Estimates for ideal, clean interfaces

P63/mmc molybdenum ditelluride (0001) on a P63/mmc potassium antimonide (0001) substrate / ML-r²SCAN+rVV10 / work of separation 0.3 J m⁻²
Fm-3m zirconium nitride (100) on a Fm-3m rubidium hexachlorotellurate (100) substrate / ML-r²SCAN+rVV10 (remark: this method failed a lab check: work of separation) / work of separation 0.4 J m⁻²
Cmcm Fe3Al2Si4(010) on a R-3m SrNiF6(10-10) substrate / ML-r²SCAN+rVV10 (remark: this method failed a lab check: work of separation) / work of separation 3.3 J m⁻²
P63/mmc Mg(0001) on Fd-3m LaRu2(100) / ML-r²SCAN+rVV10 / work of separation 2.3 J m⁻²